Surrogate-model predictions

P-3m1 Ti2O(0001) on Fm-3m NbN(100) by ML-estimated r2SCAN+rVV10 -> work of separation per unit area 3.9 J/m^2
film of monoclinic TiO(20-1) on W(100) [Im-3m] by ML-estimated r2SCAN+rVV10 -> work of separation per unit area 3.2 J/m^2
film of tetragonal CoPt(001) on hexagonal AuSn(10-11) by ML-estimated r2SCAN+rVV10 -> work of separation per unit area 3.3 J/m^2
film of orthorhombic V₃B₄(001) on cubic NiMnSb(111) by ML-estimated r2SCAN+rVV10 -> work of separation per unit area 3.9 J/m^2
LiGaO₂(010) (β-NaFeO2 type) with a Cu₃Au(111) overlayer by ML-estimated r2SCAN+rVV10 (remark: this method failed a lab check: a work of adhesion's change between two substrates) -> interface separation energy 1.1 J/m^2
Ti-terminated Ti₅Si₃(10−11) (Mn5Si3 type) with a Cu(001) overlayer by ML-estimated r2SCAN+rVV10 (remark: this method has passed no lab check, and failed one on pairs that react) -> interface separation energy 3.3 J/m^2
film of cubic ErMg(110) on cubic ThTe(110) by ML-estimated r2SCAN+rVV10 -> work of separation per unit area 2 J/m^2
TiSi(001) (FeB type) with an Ir(001) overlayer by ML-estimated r2SCAN+rVV10 (remark: this method has passed no lab check, and failed one on pairs that react) -> interface separation energy 4.9 J/m^2
film of orthorhombic BaTiO₃(010) on trigonal SrMg₂As₂(0001) by ML-estimated r2SCAN+rVV10 -> work of separation per unit area 1 J/m^2
P4/mmm FePt(001) on P63/mmc LaSeF(10-10) by ML-estimated r2SCAN+rVV10 (remark: this method failed a lab check: work of separation) -> work of separation per unit area 0.8 J/m^2
film of tetragonal Hf₃Ge(110) on hexagonal Tm(0001) by ML-estimated r2SCAN+rVV10 -> work of separation per unit area 3.1 J/m^2
film of trigonal Ta₂C(0001) on orthorhombic NdGaO₃(110) by ML-estimated r2SCAN+rVV10 (remark: this method failed a lab check: work of separation) -> work of separation per unit area 2.6 J/m^2